# Neural-network predictions for known or invented materials

With ML-r2SCAN+rVV10, we obtain for the bismuth(0001)/SrVO3(110) interface (remark: this method failed a lab check) a work of separation of 0.39 J/m². Calculations on K3Cd2SnF9 (space group #164) with ML-r²SCAN yield a hole mass of 1.44 m_e. Calculations on Y2O3-SiO2-Al2O3 glass (31.2 mol% Y2O3 and 13.8 mol% Al2O3, balance SiO2) with ML-r²SCAN (remark: a learned potential made the glass) yield a formation energy of -3.36 eV/atom. With ML-r2SCAN+rVV10, we obtain for Na2RuBr6 (space group #139) an estimated band gap of 0.26 eV. Calculations on LiSrCa2 (space group #99) with ML-r²SCAN yield a plasma frequency of 3.60 eV. With ML-r²SCAN, we obtain for Hf23P77 glass (remark: a learned potential made the glass) a density of 6.27 g/cm³. Calculations on the (010) facet of MnNi2AgGeSe6 (space group #10) with ML-r²SCAN yield a surface energy of 0.40 J/m2. Calculations on Zn2SrO3 (space group #70) (at 300 K) with ML-r²SCAN yield an isotopically pure lattice thermal conductivity of 2.74 W/(m K). With ML-HSE06 with spin–orbit coupling, we obtain for Ge/In0.5Al0.5P on AlAs(110) (remark: this method failed a lab check) a hole barrier from the first layer into the second of 1.33 eV. With ML-r²SCAN, we obtain for Ba3Sr2Zr2Ag4 (space group #71) a formation energy of -0.05 eV/atom. With ML-r2SCAN+rVV10, we obtain for Hf0.58Zr0.24Si0.18O2 glass (remark: a learned potential made the glass) a density of 7.23 g/cm³. With ML-r2SCAN+rVV10, we obtain for the (100) facet of BiP3Pb3Se11 (space group #14) (from the bulk band edges) an ionization energy of 5.78 eV. With ML-r2SCAN+rVV10, we obtain for KLaMgBr6 (space group #163) a shear modulus of 7.1 GPa. Calculations on N incorporated on the Sn sublattice in Ag2SrSnS4 (space group #82) with ML-r2SCAN with HSE06 band edges (remark: further charges may be stable) yield a transition level above valence band (+1/0) of 0.64 eV. Calculations on Li incorporated on the Ca sublattice in Ca6Bi2AsP (space group #14) with ML-r2SCAN+rVV10 with HSE06 band edges (remark: further charges may be stable) yield a transition level above valence band (0/-1) of 0.18 eV. Calculations on RuIrTaSe6 (space group Pmn21) with ML-r²SCAN yield an electronic permittivity of 14.6. Calculations on N incorporated on the Te sublattice in LaBi3Te6 (space group #11) with ML-r2SCAN+rVV10 with HSE06 band edges (remark: further charges may be stable) yield a transition level above valence band (0/-1) of 0.00 eV. With ML-r²SCAN, we obtain for a neutral Cu vacancy defect in Pa2CuPd3 (space group #69) (Cu-rich) a formation energy of 1.15 eV. With ML-r²SCAN, we obtain for Ni3TlGaS6 (space group #160) an electronic permittivity of 11.7. Calculations on Zr2Mg3 (space group #43) with ML-r²SCAN yield a shear modulus of 29.3 GPa. Calculations on Li2BaTa2O7 (space group I4/mmm) with ML-r²SCAN yield a bulk modulus of 127 GPa. With ML-HSE06 with spin–orbit coupling, we obtain for In0.25Ga0.75As/Al0.1875Ga0.8125As on Al0.625Ga0.375P(110) (remark: this method failed a lab check) a hole barrier from the first layer into the second of 0.26 eV. Calculations on zinc antimonate (100) [P4_2/mnm] on top of magnesium bromide (0001) [P-3m1] with ML-r2SCAN+rVV10 (remark: this method failed a lab check) yield a work of separation of 0.17 J/m². With ML-r2SCAN+rVV10 with HSE06 band edges, we obtain for tantalum dioxide (100) [P4_2/mnm] on top of zinc silicon arsenide (110) [I-42d] (remark: this method failed a lab check) an electron barrier of 1.08 eV.